- Cd4 Mn1 Se1 Te4 (I-4, tetragonal): ML-HSE06 optical permittivity ε_opt 6.79
- Al1 Cu1 Ni1 Ti1 (Pmmm, orthorhombic): ML-r2SCAN Drude plasma energy ħΩ_p 4.23 eV